Task: estimate the ML-r2SCAN result for IrAs3O9 (C2/c) (remark: without LO-TO splitting).
Answer: highest optical phonon frequency at Γ 950 cm-1

Task: estimate the ML-r2SCAN result for a (101) slab of CdAlSiAs₃ (Cc, #9).
Answer: E_vac − E_VBM 5.39 eV

Q: What does ML-r2SCAN+rVV10 give for Ba₄Sb₂S (Pbam, #55)?
A: The E_f is -1.56 eV/atom.

Q: What does ML-r2SCAN+rVV10 give for a-HfO₂–ZrO₂–Al₂O₃ (80 mol% HfO₂, 14.7 mol% ZrO₂, 5.3 mol% Al₂O₃) (remark: a learned potential made the glass)?
A: The modulus of elasticity in tension is 151 GPa.

Task: estimate the ML-r2SCAN+rVV10 result for V(110) on NiSi(011) (MnP structure) (remark: this method failed a lab check).
Answer: W_sep 4.30 J/m2

Q: What does ML-r2SCAN give for CoCu₅Se₄ (I222, #23)?
A: The shear modulus μ is 22.5 GPa.

Task: estimate the ML-r2SCAN result for a (001) slab of BaCaIn₂O₅ (P4/mmm, #123).
Answer: E_vac − E_VBM 4.01 eV

Task: estimate the ML-HSE06 + spin-orbit coupling result for Cd0.5625Mg0.4375Te/In0.875Al0.125Sb on InAs0.1875Sb0.8125(001) (remark: this method failed a lab check).
Answer: conduction band offset Ec(second layer) − Ec(first layer) -0.66 eV

Q: What does ML-r2SCAN+rVV10 give for amorphous Ta52Al25La14Ni9 oxide (remark: a learned potential made the glass)?
A: The modulus of elasticity in tension is 99 GPa.

Q: What does ML-HSE06 + spin-orbit coupling give for the Al₀.₉₃₇₅In₀.₀₆₂₅Sb/Al₀.₆₈₇₅In₀.₃₁₂₅Sb heterojunction on a (001) InAs₀.₅₆₂₅P₀.₄₃₇₅ substrate (remark: this method failed a lab check)?
A: The conduction band offset Ec(second layer) − Ec(first layer) is -0.01 eV.

Task: estimate the ML-vdW-DF3-opt2 result for YAsTeSe2 (R3m).
Answer: estimated energy band gap 0.59 eV

Task: estimate the ML-r2SCAN+rVV10 result for Ca₃SbAs (Pmmn, #59).
Answer: electron effective mass m* 0.56 m_e

Task: estimate the ML-r2SCAN result for crystalline TaAlC2 on amorphous ZrO2 with 7 O/nm² between them (remark: a learned potential made the glass).
Answer: unrelaxed work of separation 3.14 J/m2

Task: estimate the ML-r2SCAN result for the (10-10) surface of AgAuGe (P63mc).
Answer: work function φ 4.57 eV

Task: estimate the ML-r2SCAN result for Ag₂CdSiTe₄ (Pna2₁, #33).
Answer: optical dielectric constant calculated with r2SCAN 8.7

Q: What does ML-r2SCAN give for the V–BeTe(001) interface?
A: The interfacial energy is 1.04 J/m2.

Q: What does ML-r2SCAN give for the LaIr₂–Si(110) interface?
A: The interfacial energy is -0.28 J/m2.

Task: estimate the ML-HSE06 + spin-orbit coupling result for the GaN/In₀.₁₂₅Al₀.₃₇₅Ga₀.₅N heterojunction on a (101̄0) Al₀.₅Ga₀.₅N substrate (remark: this method failed a lab check).
Answer: conduction band offset Ec(second layer) − Ec(first layer) 0.00 eV

Q: What does ML-r2SCAN give for Pd at infinite dilution in elemental rhodium (Pm3̄n, #223)?
A: The E_sol relative to the pure solute element is 0.23 eV.

Task: estimate the ML-r2SCAN+rVV10 result for tetragonal AlGaAs₂(112) [zincblende (110)] grown on tetragonal Ga₂AsP(100) [zincblende (110)] (remark: this method failed a lab check).
Answer: W_sep 2.03 J/m2

Task: estimate the ML-PBEsol result for a (103) slab of TiCe₂C₂ (Immm, #71).
Answer: work function φ 2.74 eV

Task: estimate the ML-HSE06 result for amorphous La51Si33Al16 oxide (remark: a learned potential made the glass).
Answer: estimated gap with tail states 5.56 eV

Q: What does ML-r2SCAN give for a (201) slab of Cs₆YIn₂P₆S₂₁ (Cm, #8)?
A: The γ_surf is 0.13 J/m2.

Q: What does ML-r2SCAN give for NaAlZn₅Se₆O (R3m, #160)?
A: The Tr(κL)/3 of the isotopically pure material at 300 K (BTE, r2SCAN functional) is 4.8 W/m·K.

Task: estimate the ML-HSE06 result for a chlorine-on-selenium substitution in TeSe₅ (C2, #5) (remark: further charges may be stable).
Answer: (0/-) CTL above the VBM 1.02 eV

Task: estimate the ML-DD-RSH-CAM result for an oxygen-site vacancy in Y₂AgCuO₄ (C2/m, #12) (remark: further charges may be stable).
Answer: (0/-) CTL above the VBM 3.58 eV

Q: What does ML-HSE06 give for the (001) surface of CaHf2B2O8 (Pnma) (from the bulk band edges)?
A: The E_vac − E_VBM is 8.26 eV.

Q: What does ML-HSE06 give for BaNd₂Mn₂O₇ (I4/mmm, #139) (remark: 4f levels left out)?
A: The estimated energy band gap is 0.00 eV.

Task: estimate the ML-r2SCAN result for LaCoC₂ (Amm2, #38).
Answer: E_f -0.26 eV/atom

Q: What does ML-r2SCAN+rVV10 give for Cu₃Au(111) bonded to Mo₂C(101) (remark: this method failed a lab check)?
A: The W_sep is 3.12 J/m2.

Task: estimate the ML-r2SCAN+rVV10 result for amorphous Sn28Te64Se8 (remark: a learned potential made the glass).
Answer: dens. 5.89 g/cm3

Task: estimate the ML-r2SCAN result for a (110) slab of Ca₃ScN₃ (P4/mmm, #123).
Answer: E_vac − E_VBM 2.89 eV